{"compound": "Sn3GeO4", "space_group": "R3m, rhombohedral", "method": "ML-r2SCAN+rVV10", "average linear thermal expansion coefficient at 300 K [ppm/K]": 13.5}
{"compound": "Rh3Pd3Bi6La", "space_group": "I4/mmm, tetragonal", "method": "ML-r2SCAN, quasi-harmonic to first order", "average linear CTE at 300 K (r2SCAN) [ppm/K]": 14.6}
{"compound": "AuTiZr2N", "space_group": "C2/m, monoclinic", "method": "ML-DFT-r2SCAN", "average linear thermal expansion coefficient at 300 K [ppm/K]": 7.3}
{"compound": "Pt3Pd2Cu6CdDy2", "space_group": "Amm2, orthorhombic", "method": "ML-DFT-r2SCAN", "average linear thermal expansion coefficient at 300 K [ppm/K]": 12.5}
{"compound": "Mn6Si2B", "space_group": "P-62m, hexagonal", "method": "ML-r2SCAN, quasi-harmonic to first order", "average linear CTE at 300 K (r2SCAN) [ppm/K]": 11.3}
{"compound": "Mg14ZnBi", "space_group": "Pmmn", "method": "ML-r2SCAN, quasi-harmonic to first order", "average linear CTE at 300 K (r2SCAN) [ppm/K]": 21.7}
{"compound": "Zn4Rh3", "space_group": "R-3, rhombohedral", "method": "ML-DFT-r2SCAN", "average linear thermal expansion coefficient at 300 K [ppm/K]": 11.4}
{"compound": "MnCu4Se4", "space_group": "P312, trigonal", "method": "ML-DFT-r2SCAN", "average linear thermal expansion coefficient at 300 K [ppm/K]": 14.8}
{"compound": "GaScO3", "space_group": "Pbcn, orthorhombic", "method": "ML-DFT-r2SCAN", "average linear thermal expansion coefficient at 300 K [ppm/K]": 4.7}
{"compound": "Ag4SO4W", "space_group": "P2_13, cubic", "method": "ML-DFT-r2SCAN", "average linear thermal expansion coefficient at 300 K [ppm/K]": 13.7}
{"compound": "CuInMg2Er2La2", "space_group": "P-4m2, tetragonal", "method": "ML-r2SCAN, quasi-harmonic to first order", "average linear CTE at 300 K (r2SCAN) [ppm/K]": 13.2}
{"compound": "La16Ga8AsN23", "space_group": "P2", "method": "ML-r2SCAN+rVV10, quasi-harmonic to first order", "average linear CTE at 300 K (r2SCAN) [ppm/K]": 8.0}
{"compound": "NaCs2PO4", "space_group": "I-4, tetragonal", "method": "ML-r2SCAN+rVV10, quasi-harmonic to first order", "average linear CTE at 300 K (r2SCAN) [ppm/K]": 20.9}
{"compound": "Ga12Ta5Ti3Hf8", "space_group": "P6mm, hexagonal", "method": "ML-r2SCAN, quasi-harmonic to first order", "average linear CTE at 300 K (r2SCAN) [ppm/K]": 8.1}
{"compound": "SnTi2", "space_group": "P-62m, hexagonal", "method": "ML-r2SCAN+rVV10, quasi-harmonic to first order", "average linear CTE at 300 K (r2SCAN) [ppm/K]": 9.1}
{"compound": "RhLaP", "space_group": "I4_1md, tetragonal", "method": "ML-r2SCAN, quasi-harmonic to first order", "average linear CTE at 300 K (r2SCAN) [ppm/K]": 8.9}